## SnPbTe<sub>2</sub> (space group R3m, rhombohedral), substitutional Al on the Sn site, in the growth environment that most promotes this defect
ML-r2SCAN+rVV10 with HSE06 band edges results
remark: further charges may be stable
formation energy (E<sub>F</sub> = E<sub>g</sub>/2): 0.9 eV

## Sr<sub>4</sub>As<sub>2</sub>Se (space group I-42d, tetragonal)
ML-r2SCAN+rVV10 results
incompressibility: 41 GPa

## Sr3Sc4O8 (space group P4332)
ML-r2SCAN meta-GGA results
incompressibility: 122 GPa

## Zr<sub>6</sub>Hf<sub>3</sub>NaN<sub>5</sub> (space group C2/m, monoclinic), neutral Na monovacancy, Na-rich growth conditions
ML-DFT (PBEsol) results
formation energy: 1.1 eV

## Zn<sub>2</sub>AuCa<sub>2</sub>P<sub>3</sub> (space group P6<sub>3</sub>/mmc, hexagonal), Zn/Au site exchange, charge: 0
ML-r2SCAN meta-GGA results
E<sub>f</sub> (close antisite pair): 0.6 eV

## Si2P2O (space group C2), (30-1) surface
ML-r2SCAN meta-GGA results
IP: 5.8 eV

## largely disordered Rh3Ir on amorphous Al2O3 with 4.5 O/nm² between them
ML-r2SCAN meta-GGA results
remark: a learned potential made the glass; this method failed a lab check
gate electrode EWF: 5.9 eV

## Mn8NbV7Si24 (space group Pmma)
ML-r2SCAN meta-GGA results
incompressibility: 191 GPa

## Sm5O4(TeO3)2F3 (space group C2/m)
ML-r2SCAN meta-GGA results
electron band mass: 1.3 mₑ

## SrZr<sub>0.25</sub>Ti<sub>0.75</sub>O<sub>3</sub>/K<sub>0.5</sub>Ag<sub>0.5</sub>Nb<sub>0.75</sub>Sb<sub>0.25</sub>O<sub>3</sub> heterostructure, coherently strained to (001)-oriented SrTiO<sub>3</sub>
an ML model of a dielectric-dependent hybrid + spin-orbit coupling results
remark: this method failed a lab check
valence band lineup (SrZr<sub>0.25</sub>Ti<sub>0.75</sub>O<sub>3</sub> measured from K<sub>0.5</sub>Ag<sub>0.5</sub>Nb<sub>0.75</sub>Sb<sub>0.25</sub>O<sub>3</sub>): -0.3 eV

## Ba6TaNb2N9 (space group P-1)
ML-r2SCAN meta-GGA results
shear modulus: 28 GPa

## NiTiP<sub>2</sub>O<sub>8</sub> (space group Pnnm, orthorhombic)
ML-r2SCAN+U results
electron band mass: 8 mₑ

## Bi<sub>8</sub>In<sub>3</sub>Zr<sub>3</sub>Te<sub>6</sub>Se (space group R-3m, rhombohedral)
ML-r2SCAN meta-GGA results
plasma frequency ω<sub>p</sub>: 2.4 eV

## InAsP (P content 25%)/In<sub>0.25</sub>Al<sub>0.75</sub>As<sub>0.4375</sub>Sb<sub>0.5625</sub> heterostructure, coherently strained to (001)-oriented GaSb
ML-HSE06 + spin-orbit coupling results
remark: this method failed a lab check
valence band lineup (InAs<sub>0.75</sub>P<sub>0.25</sub> measured from In<sub>0.25</sub>Al<sub>0.75</sub>As<sub>0.4375</sub>Sb<sub>0.5625</sub>): -0.2 eV

## Au3Zn on ZnS(001)
ML-r2SCAN meta-GGA results
interface energy per unit area: 0.7 J m⁻²

## melt-quenched amorphous Zr-La-Sr-O (cation ratio Zr:La:Sr = 52:31:17)
ML-r2SCAN+rVV10 results
remark: a learned potential made the glass
ρ: 5.5 g/cm^3